Estimated by a model fitted to DFT

{"compound": "wurtzite GaN", "system": "Hf on Ga's site next to Li on Ga's site", "method": "ML-HSE06", "binding energy for E_F pinned at the valence band's top [eV]": 0.24}
{"compound": "sapphire (Al2O3)", "system": "first-neighbour pair formed by one F atom in an interstitial position and Mg at a site normally held by Al", "method": "ML-estimated HSE06", "fixed-charge binding energy for Mg_Al(-1) + F_i(-1) → Mg_Al–F_i(-2) [eV]": -0.1}
{"compound": "beta-Si3N4", "system": "B substituting for Si as a nearest neighbour of Zr on the Si sublattice", "method": "ML-estimated HSE06", "binding energy (positive if they attract) (Fermi level at mid-gap) [eV]": 0.35}
{"compound": "sphalerite-type CdTe", "system": "extra F atom between lattice sites adjacent to the Br-on-Te substitution", "method": "surrogate HSE06", "binding energy with pair and constituents neutral [eV]": 1.91}